# Machine-learning estimates for possibly hypothetical materials

ML-r2SCAN meta-GGA gives V3RhN (Pm-3m) an absorptive part of the interband relative permittivity at 0.75 eV of 55. ML-r2SCAN meta-GGA predicts that Nb2TiSi2 (P4/mbm) has a magnetic moment per atom of 0.00 μB per atom.